Neural-network predictions for real and hypothetical materials (not simulated directly).

formula, symmetry, system, functional, remark, result
Y5Lu5Ga6O24, P1, -, ML-r2SCAN, -, hole mass 5.5 m_e
"Zr-Al metallic glass (43 at.% Al, balance Zr)", -, -, ML-r2SCAN, a learned potential made the glass, density 5.24 g/cm³
bilayer As2Te2S, -, -, ML-r2SCAN+rVV10, this method failed a lab check, work of separation 0.326 J/m²
MgS0.8125Te0.1875/In0.5Al0.5As0.75Sb0.25 interface on a (110) InP substrate, -, -, ML-HSE06 + spin-orbit coupling, this method failed a lab check, hole barrier from the first layer into the second -1.61 eV
IrMn/amorphous zirconia gate stack, -, -, ML-r2SCAN, a learned potential made the glass; this method failed a lab check, effective work function 4.55 eV
BaLa2O4, P3m1, Ba self-interstitial (Ba(i)), ML-HSE06, further charges may be stable, transition level above valence band (0/-1) 4.36 eV
Ga10Fe6Co17Rh, Pmmm, -, ML-r2SCAN, -, predicted band gap 0.00 eV
ZrMnSi2, Pbam, -, ML-r2SCAN, -, formation energy -0.66 eV per atom
Y2HfTi2O10, Pbcn, -, ML-HSE06, without LO-TO splitting, highest zone-center phonon frequency 916 cm⁻¹
platinum(100) contact to cubic boron nitride (100), -, -, ML-r2SCAN+rVV10 with HSE06 band edges, this method failed a lab check, electron barrier 3.63 eV
PtSn(10-11) deposited on barium sulfide (100), -, -, ML-r2SCAN+rVV10, this method failed a lab check, work of separation 1.09 J/m²
ZnRhAg, P-62m, "neutral Zn vacancy defect (VZn), Zn-rich limit", ML-r2SCAN, -, formation energy 1.82 eV